{"compound": "AgGe4S8", "space_group": "R-3m, #166", "method": "ML-r2SCAN", "intensity reflection coefficient at 550 nm [%]": 27}
{"compound": "Al9CaPt", "space_group": "P6_3/mmc, #194", "method": "ML-r2SCAN", "intensity reflection coefficient at 550 nm [%]": 68}
{"compound": "NdNi2Y2C", "space_group": "I4/mmm", "method": "ML-r2SCAN", "intensity reflection coefficient at 550 nm [%]": 52}
{"compound": "DyBaAu4", "space_group": "Cmcm", "method": "ML-r2SCAN", "intensity reflection coefficient at 550 nm [%]": 50}
{"compound": "AsFeV6", "space_group": "Pm-3, #200", "method": "ML-r2SCAN", "intensity reflection coefficient at 550 nm [%]": 64}
{"compound": "SnPt5Pd2", "space_group": "P4/mmm", "method": "ML-r2SCAN", "intensity reflection coefficient at 550 nm [%]": 66}
{"compound": "SiZn2", "space_group": "P-3m1, #164", "method": "ML-r2SCAN", "intensity reflection coefficient at 550 nm [%]": 59}
{"compound": "Ga2NiO", "space_group": "P4/mmm, #123", "method": "ML-r2SCAN", "intensity reflection coefficient at 550 nm [%]": 47}
{"compound": "La2Ni5GaB2", "space_group": "P4/mbm", "method": "ML-r2SCAN", "intensity reflection coefficient at 550 nm [%]": 50}
{"compound": "Ba4Co2Ga4ThZn2", "space_group": "Cmm2, #35", "method": "ML-r2SCAN", "intensity reflection coefficient at 550 nm [%]": 51}
{"compound": "Ti6GaFe4Sn2Sb2", "space_group": "P3m1", "method": "ML-r2SCAN", "intensity reflection coefficient at 550 nm [%]": 51}
{"compound": "Au2Cu2Ga2Zn", "space_group": "C2/m, #12", "method": "ML-r2SCAN", "intensity reflection coefficient at 550 nm [%]": 71}
{"compound": "NP3Sc6Se2", "space_group": "C2/m, #12", "method": "ML-r2SCAN", "intensity reflection coefficient at 550 nm [%]": 33}
{"compound": "BInLaZr2", "space_group": "P4/mmm, #123", "method": "ML-r2SCAN", "intensity reflection coefficient at 550 nm [%]": 52}
{"compound": "InP2Ta5", "space_group": "I4/mcm, #140", "method": "ML-r2SCAN", "intensity reflection coefficient at 550 nm [%]": 52}
{"compound": "Na2Pd", "space_group": "I4/mmm, #139", "method": "ML-r2SCAN", "intensity reflection coefficient at 550 nm [%]": 53}